Machine-learning estimates, not calculations

Calculations on the sodium–nitrogen complex (Na_i–N_i) in β-trisilicon tetranitride with ML-predicted HSE yield a complex binding energy (N_i³⁻ + Na_i⁺ ⇌ (N_i-Na_i)²⁻, positive if bound) of 2.97 eV.
With ML-predicted HSE, we obtain for the sulfur–calcium complex (S_O–Ca_Si) in sinoite (disilicon dinitride oxide) a complex binding energy (Ca_Si⁰ + S_O⁺ ⇌ (Ca_Si-S_O)⁺, positive if bound) of 3.23 eV.